Learned estimates of DFT results for known or invented materials (not calculations)

ML-r2SCAN+rVV10 run on GaSiSeS glass (atomic ratio Ga:Si:Se:S = 23:9:38:30) (remark: a learned potential made the glass) finished: tensile modulus = 24 GPa
ML-r2SCAN+rVV10 run on Sn–In–Zn–O glass (25.8 at.% Sn, 6.7 at.% In, 2.8 at.% Zn and 64.6 at.% O) (remark: a learned potential made the glass) finished: tensile modulus = 123 GPa
ML-r2SCAN+rVV10 run on amorphous Si78Bi13Hf9 oxide (remark: a learned potential made the glass) finished: tensile modulus = 61 GPa
ML-r2SCAN+rVV10 run on Zr–Al–O–N glass (27.5 at.% Zr, 14.8 at.% Al, 18.5 at.% O and 39.2 at.% N) (remark: a learned potential made the glass) finished: tensile modulus = 159 GPa
ML-DFT (r2SCAN) run on CoYP glass (atomic ratio Co:Y:P = 69:10:21) (remark: a learned potential made the glass; the modulus is about 15% above a fully relaxed glass's) finished: tensile modulus = 141 GPa
ML-r2SCAN+rVV10 run on Zn–Sn–In–O glass (20.3 at.% Zn, 13.3 at.% Sn, 7.9 at.% In and 58.6 at.% O) (remark: a learned potential made the glass) finished: tensile modulus = 111 GPa
ML-r2SCAN+rVV10 run on amorphous Mg37Zn35In28 oxide (remark: a learned potential made the glass) finished: tensile modulus = 107 GPa
ML-r2SCAN+rVV10 run on FeTiBH glass (atomic ratio Fe:Ti:B:H = 37:11:46:6, ρ = 2.925 g/cm³) (remark: a learned potential made the glass) finished: tensile modulus = 395 GPa
ML-r2SCAN+rVV10 run on Te–Al–Ga–O glass (19.5 at.% Te, 9 at.% Al, 7.6 at.% Ga and 63.9 at.% O) (remark: a learned potential made the glass) finished: tensile modulus = 60 GPa
ML-DFT (r2SCAN) run on ZrCuHfB glass (atomic ratio Zr:Cu:Hf:B = 63:8:4:25) (remark: a learned potential made the glass; the modulus is about 15% above a fully relaxed glass's) finished: tensile modulus = 99 GPa
ML-r2SCAN+rVV10 run on Zn–Hf–Sn–O glass (15.8 at.% Zn, 14.3 at.% Hf, 8.5 at.% Sn and 61.4 at.% O) (remark: a learned potential made the glass) finished: tensile modulus = 123 GPa
ML-r2SCAN+rVV10 run on amorphous Al45Zr34Ta21 oxide (remark: a learned potential made the glass) finished: tensile modulus = 133 GPa
ML-r2SCAN+rVV10 run on Te–Ta–O glass (29.1 at.% Te, 3.6 at.% Ta and 67.3 at.% O) (remark: a learned potential made the glass) finished: tensile modulus = 50 GPa
ML-DFT (r2SCAN) run on amorphous Fe74B13W13 (remark: a learned potential made the glass; the modulus is about 15% above a fully relaxed glass's) finished: tensile modulus = 168 GPa
ML-r2SCAN+rVV10 run on Hf–Ta–Zr–O glass (25.5 at.% Hf, 3.9 at.% Ta, 3.3 at.% Zr and 67.3 at.% O) (remark: a learned potential made the glass) finished: tensile modulus = 144 GPa
ML-r2SCAN+rVV10 run on amorphous Ta48Sc28Hf24 oxide (remark: a learned potential made the glass) finished: tensile modulus = 117 GPa
ML-r2SCAN+rVV10 run on amorphous Ti84Cu16 oxide (remark: a learned potential made the glass) finished: tensile modulus = 118 GPa
ML-r2SCAN+rVV10 run on Si–La–Al–O–N glass (20.6 at.% Si, 13.7 at.% La, 3.8 at.% Al, 50.7 at.% O and 11.1 at.% N) (remark: a learned potential made the glass) finished: tensile modulus = 91 GPa
ML-r2SCAN+rVV10 run on amorphous Ge39Sb23Te12Se26 (remark: a learned potential made the glass) finished: tensile modulus = 32 GPa
ML-r2SCAN+rVV10 run on HfZrSbTe glass (atomic ratio Hf:Zr:Sb:Te = 16:14:28:42) (remark: a learned potential made the glass) finished: tensile modulus = 40 GPa
ML-r2SCAN+rVV10 run on amorphous Si89La8Zr3 oxynitride with 35% N (remark: a learned potential made the glass) finished: tensile modulus = 119 GPa
ML-r2SCAN+rVV10 run on Si–B–La–O–N glass (34.2 at.% Si, 3.8 at.% B, 3.8 at.% La, 15.7 at.% O and 42.6 at.% N) (remark: a learned potential made the glass) finished: tensile modulus = 175 GPa
ML-r2SCAN+rVV10 run on Sn–Al–O glass (24.9 at.% Sn, 10.2 at.% Al and 65 at.% O) (remark: a learned potential made the glass) finished: tensile modulus = 142 GPa
ML-r2SCAN+rVV10 run on Nb–La–Ti–O glass (14.4 at.% Nb, 11.5 at.% La, 6.9 at.% Ti and 67.2 at.% O) (remark: a learned potential made the glass) finished: tensile modulus = 83 GPa
ML-r2SCAN+rVV10 run on amorphous Si96B4 oxynitride with 35% N (remark: a learned potential made the glass) finished: tensile modulus = 123 GPa
ML-r2SCAN+rVV10 run on Zr–Nb–O–N glass (33.6 at.% Zr, 5.5 at.% Nb, 21.3 at.% O and 39.6 at.% N) (remark: a learned potential made the glass) finished: tensile modulus = 152 GPa
ML-r2SCAN+rVV10 run on amorphous Ag5Se59Te36 (remark: a learned potential made the glass) finished: tensile modulus = 18 GPa
ML-r2SCAN+rVV10 run on amorphous Y50Ta25Si25 oxide (remark: a learned potential made the glass) finished: tensile modulus = 99 GPa
ML-r2SCAN+rVV10 run on Bi–Zr–Al–O glass (30.5 at.% Bi, 4.7 at.% Zr, 3.9 at.% Al and 60.9 at.% O) (remark: a learned potential made the glass) finished: tensile modulus = 51 GPa
ML-r2SCAN+rVV10 run on Si–Al–O–N glass (25.2 at.% Si, 17.5 at.% Al, 18.9 at.% O and 38.4 at.% N) (remark: a learned potential made the glass) finished: tensile modulus = 205 GPa
ML-r2SCAN+rVV10 run on B–Mg–Si–O–N glass (30.3 at.% B, 8.1 at.% Mg, 4.3 at.% Si, 47.5 at.% O and 9.7 at.% N) (remark: a learned potential made the glass) finished: tensile modulus = 62 GPa
ML-DFT (r2SCAN) run on HfCoNb glass (atomic ratio Hf:Co:Nb = 46:43:11) (remark: a learned potential made the glass; the modulus is about 15% above a fully relaxed glass's) finished: tensile modulus = 107 GPa